Machine-learning estimates, not calculations

[ML-estimated r2SCAN+rVV10] tetragonal CuAu (110)/hexagonal Sc₅Si₃ (0001) junction: work of separation = 3.28 J/m²
[ML-estimated r2SCAN+rVV10] TaN (112̄0) (P6̄2m)/hexagonal WS₂ (0001) junction (remark: this method failed a lab check: work of separation): work of separation = 0.29 J/m²